Machine-learning estimates, not calculations

ML-estimated HSE06 run on polar orthorhombic HfO2 (space group Pca21), Lu_Hf-Sr_Hf pair (remark: shallow levels aren't counted) finished: location of ε(-1/-3) above the valence band edge = 1.45 eV